crystal	symmetry	case	functional	remark	result
Pt(111) on CeO₂(111) (fluorite type)	-	-	ML-r2SCAN+rVV10 with HSE06 band edges	-	φ_Bn 0.97 eV
UGaCoNiPd2	Pbam	-	ML-r2SCAN	-	room-temperature resistivity 43.0 μΩ·cm
crystalline Cd in contact with a-ZrO₂	-	-	ML-r2SCAN	a learned potential made the glass	work of separation W_sep without relaxation 0.36 J/m²
KSc3Hf2N6	P-3m1	(10-11) surface, from the bulk band edges	ML-r2SCAN	-	ionization potential 3.24 eV
interface of In₀.₂₅Ga₀.₇₅As₀.₅₆₂₅Sb₀.₄₃₇₅ with HgₓZn₁₋ₓSe (x = 0.5) on a (001) InP substrate	-	-	ML-HSE06 + SOC	this method failed a lab check	barrier height for holes going from the first layer to the second layer 0.86 eV
amorphous Ge68In10Se13Te9	-	-	ML-r2SCAN+rVV10	a learned potential made the glass	ρ 5.41 g/cm3
HgCdSeS	Cc	Li_Cd center	ML-r2SCAN+rVV10 with HSE06 band edges	further charges may be stable	trap level E_t − E_v (0/-1) 0.01 eV
SrIn₂P₂(0001) covered by Ag₂BaS₂(0001)	-	-	ML-r2SCAN+rVV10	this method failed a lab check	work of separation (WoS) 1.29 J/m²
Tl₃Bi₂SbS₆	C2/m	-	ML-r2SCAN+rVV10	-	electron effective mass 0.184 m₀
silver titanium vanadium oxide (AgTiVO₅)	Pmn2₁	-	ML-r2SCAN	-	clamped-ion permittivity ε_∞ computed with the r2SCAN functional 5.35
copper gold telluride (Cu₄Au₂Te)	P4/nmm	-	ML-r2SCAN	-	incompressibility 95 GPa
BaCO₃ (barium carbonate)	Pnma	F_O center	ML-HSE06	further charges may be stable	trap level E_t − E_v (+1/0) 3.46 eV
Hf₂Si₄C	P1̄	-	ML-r2SCAN	-	room-temperature resistivity 22.1 μΩ·cm
a-Si-Ta-Sc-O-N (cation ratio Si:Ta:Sc = 82:11:7, N/(N+O) = 0.2)	-	-	ML-r2SCAN	a learned potential made the glass	predicted band gap E_g including band-tail states 2.93 eV
K₃VO₃S	P2₁/m	Mo_V center	ML-r2SCAN with HSE06 band edges	further charges may be stable	trap level E_t − E_v (+1/0) 3.01 eV
PtGa₂₄B₇N₃₂	P1	N_Pt center	ML-HSE06	further charges may be stable	trap level E_t − E_v (+1/0) 0.64 eV
Ag₂SO₄(011) covered by CaMg₂Bi₂(0001)	-	-	ML-r2SCAN+rVV10	this method failed a lab check	work of separation (WoS) 1.39 J/m²
Cs2(HTe)(SeH)	Pm	-	ML-r2SCAN+rVV10	-	effective mass (holes) 1.46 m₀
LaNiCa2	Cmcm	Ca and Ni on each other's sites, charge: 0	ML-r2SCAN	-	formation energy of a close antisite pair 2.09 eV
Pd₃Cu in contact with a-HfSiO₄	-	-	ML-r2SCAN	a learned potential made the glass	work of separation W_sep without relaxation 0.79 J/m²
a-Ge–Si–Te (12 at.% Ge, 9 at.% Si and 79 at.% Te)	-	-	ML-r2SCAN+rVV10	a learned potential made the glass	E 18.7 GPa
H in W at 900 K	-	-	ML-r2SCAN	-	GB segregation free energy -1.36 eV
Bi₂Te₃ (bismuth telluride)	R3̄m	S_Te center	ML-r2SCAN+rVV10 with HSE06 band edges	further charges may be stable	trap level E_t − E_v (0/-1) 1.11 eV
a-SnInZnGeOx (Sn:In:Zn:Ge = 43:31:21:5)	-	-	ML-r2SCAN+rVV10	a learned potential made the glass	formation energy -1.73 eV per atom